ML estimates.

formula & method & remark & threshold shift [V] \\
\hline
amorphous SiO2/HfO2 with an oxide layer of 75% Dy and 25% In & ML-r2SCAN meta-GGA & a learned potential made the glass; this method failed a lab check; the HfO2 is largely crystalline & -0.32 \\